# Learned estimates of DFT results for known or invented materials (not simulated directly)

We ran ML-r²SCAN+rVV10 on glassy SnLaSeS (atomic ratio Sn:La:Se:S = 27:13:39:21) (remark: a learned potential made the glass) and found that its formation energy per atom (E_form) is -0.71 eV/atom.
When amorphous Hf52Ti39Co9 oxide is calculated with ML-r²SCAN+rVV10 (remark: a learned potential made the glass), the formation energy per atom (E_form) is -3.43 eV/atom.
We ran ML-r²SCAN+rVV10 on glassy In28Si8.4Al1.9O61.7 (remark: a learned potential made the glass) and found that its formation energy per atom (E_form) is -2.14 eV/atom.
We ran ML-r²SCAN+rVV10 on glassy SbTe (atomic ratio Sb:Te = 27:73) (remark: a learned potential made the glass) and found that its formation energy per atom (E_form) is 0.04 eV/atom.
We ran ML-r²SCAN+rVV10 on amorphous Hf65Ti35 oxynitride with 20% N (remark: a learned potential made the glass) and found that its formation energy per atom (E_form) is -3.18 eV/atom.
When glassy Ti13.9Ta10.3Al8.9O66.9 is calculated with ML-r²SCAN+rVV10 (remark: a learned potential made the glass), the formation energy per atom (E_form) is -3.17 eV/atom.
When amorphous Pb65Ba24Ga11 oxide is calculated with ML-r²SCAN+rVV10 (remark: a learned potential made the glass), the formation energy per atom (E_form) is -1.69 eV/atom.
We ran ML-r²SCAN+rVV10 on glassy AsSbTe (atomic ratio As:Sb:Te = 52:18:30) (remark: a learned potential made the glass) and found that its formation energy per atom (E_form) is 0.10 eV/atom.